Machine-learning estimates, not calculations

[ML-predicted HSE06] alpha-Al2O3 [#167], N–W defect pair (N_{O}–W_{Al}): binding energy (EF at midgap, energy cost of separating the pair) = 1.64 eV
[ML-HSE06] 4H-SiC [P63mc], Nb on C's site next to vanadium (V, which isn't a vacancy) on Si's site (remark: shallow levels aren't counted): (0/1-) thermodynamic transition level above the valence band edge = 2.84 eV
[estimated HSE06] α-quartz SiO2, C–I defect pair (C_{Si}–I_{O}): binding energy (C_{Si}^0 + I_{O}^1+ -> (C_{Si}–I_{O})^1+, energy cost of separating the pair) = 1.52 eV
[ML-estimated HSE06] C [Fd-3m], Zn on C's site next to interstitial Cr: binding energy (neutral defects, energy cost of separating the pair) = 7.03 eV
[estimated HSE06] monoclinic HfO2, Ba–Fe defect pair (Ba_{Hf}–Fe_{i}): binding energy (Ba_{Hf}^2- + Fe_{i}^2+ -> (Ba_{Hf}–Fe_{i})^0, energy cost of separating the pair) = 1.51 eV
[ML-estimated r²SCAN] CaF2 [Fm-3m], S migration by the vacancy mechanism, fluorite-type, on F's site, paired with a vacancy of F, charge +2: migration barrier = 1.48 eV
[ML-HSE06] MgO, Cl–Sn defect pair (Cl_{O}–Sn_{Mg}): binding energy (Cl_{O}^1+ + Sn_{Mg}^0 -> (Cl_{O}–Sn_{Mg})^1+, energy cost of separating the pair) = 0.21 eV
[ML-predicted HSE06] AlAs, In–Ta defect pair (In_{Al}–Ta_{Al}): binding energy (In_{Al}^0 + Ta_{Al}^0 -> (In_{Al}–Ta_{Al})^0, energy cost of separating the pair) = 0.09 eV
[ML-predicted HSE06] GaN, C–K defect pair (C_{i}–K_{i}): binding energy (C_{i}^0 + K_{i}^1+ -> (C_{i}–K_{i})^1+, energy cost of separating the pair) = 0.56 eV
[ML-predicted HSE06] monoclinic ZrO2, Sn–Ti defect pair (Sn_{Zr}–Ti_{Zr}): binding energy (neutral defects, energy cost of separating the pair) = 0.11 eV
[estimated HSE06] InGaZnO4 [P2/m], Mg on In's site next to interstitial F, an ordered alloy: binding energy (neutral defects, energy cost of separating the pair) = 0.96 eV
[estimated HSE06] AlN, Cl–Si defect pair (Cl_{N}–Si_{Al}): binding energy (Cl_{N}^0 + Si_{Al}^1+ -> (Cl_{N}–Si_{Al})^1+, energy cost of separating the pair) = 1.24 eV
[ML-estimated r²SCAN] Ga2O3 [C2/m], Ag migration by the interstitial mechanism, β-phase, charge +2: migration barrier = 0.32 eV
[surrogate HSE06] bixbyite Y2O3, Te–O defect pair (Te_{O}–O_{i}): binding energy (neutral defects, energy cost of separating the pair) = 2.29 eV
[ML-HSE06] ZnO, Ga–Te defect pair (Ga_{Zn}–Te_{O}): binding energy (Ga_{Zn}^1+ + Te_{O}^0 -> (Ga_{Zn}–Te_{O})^1+, energy cost of separating the pair) = 0.05 eV
[ML-estimated HSE06] ZnSe, F–Co defect pair (F_{Se}–Co_{i}): binding energy (EF at the VBM, energy cost of separating the pair) = -0.45 eV